| compound | theory | remark | predicted optical band gap E_g from the Tauc plot [eV] |
|---|---|---|---|
| lanthanum aluminum hafnium oxide glass (Al/(La+Al+Hf) = 0.31, Hf/(La+Al+Hf) = 0.12) | ML-r2SCAN with HSE06's shift | a learned potential made the glass; this method failed a lab check | 5.47 |
| Te-Se-Pb glass (35 at.% Se and 19 at.% Pb, balance Te) | ML-r2SCAN with HSE06's shift | a learned potential made the glass; this method failed a lab check | 0.70 |
| YHfSnON glass (27.3 at.% Y, 12.8 at.% Hf, 2.6 at.% Sn, 28.7 at.% O and 28.7 at.% N) | ML-r2SCAN with HSE06's shift | a learned potential made the glass; this method failed a lab check | 3.08 |
| silicon boron potassium oxide glass (B/(Si+B+K) = 0.25, K/(Si+B+K) = 0.24) | ML-r2SCAN with HSE06's shift | a learned potential made the glass; this method failed a lab check | 6.69 |
| Ge-Te-O glass (cation ratio Ge:Te = 62:38) | ML-r2SCAN with HSE06's shift | a learned potential made the glass; this method failed a lab check | 4.06 |
| zirconium bismuth titanium oxide glass (Bi/(Zr+Bi+Ti) = 0.39, Ti/(Zr+Bi+Ti) = 0.09) | ML-r2SCAN with HSE06's shift | a learned potential made the glass; this method failed a lab check | 3.73 |
| amorphous Hf36Cu35La29 oxynitride with 25% N | ML-r2SCAN with HSE06's shift | a learned potential made the glass; this method failed a lab check | 3.33 |
| Hf-Ge-Si-O glass (cation ratio Hf:Ge:Si = 66:19:15) | ML-r2SCAN with HSE06's shift | a learned potential made the glass; this method failed a lab check | 5.50 |
| amorphous Si37Sb22P7Te34 | ML-r2SCAN with HSE06's shift | a learned potential made the glass; this method failed a lab check | 0.68 |
| Se-Ga-Te-Fe glass (26 at.% Ga, 24 at.% Te and 6 at.% Fe, balance Se) | ML-r2SCAN with HSE06's shift | a learned potential made the glass; this method failed a lab check | 1.03 |
| zinc silicon tungsten oxide glass (Si/(Zn+Si+W) = 0.27, W/(Zn+Si+W) = 0.06) | ML-r2SCAN with HSE06's shift | a learned potential made the glass; this method failed a lab check | 3.71 |
| tantalum lanthanum zirconium oxide glass (La/(Ta+La+Zr) = 0.29, Zr/(Ta+La+Zr) = 0.27) | ML-r2SCAN with HSE06's shift | a learned potential made the glass; this method failed a lab check | 4.98 |